Task: estimate the ML-r²SCAN result for the (210) surface of InAl3Sb4 (Pmn21).
Answer: ionization energy 5.04 eV

Q: What does ML-r²SCAN give for a (130)-oriented surface of Al1 O8 Rb2 Sb1 Ti2 (Pna2_1)?
A: The ionization energy is 4.75 eV.

Task: estimate the ML-r²SCAN+rVV10 result for a (210)-oriented surface of Al1 Hg1 In1 S4 (I-4).
Answer: ionization energy 6.39 eV

Q: What does ML-r²SCAN+rVV10 give for the (101) surface of YInS3 (Pnma)?
A: The ionization energy is 6.16 eV.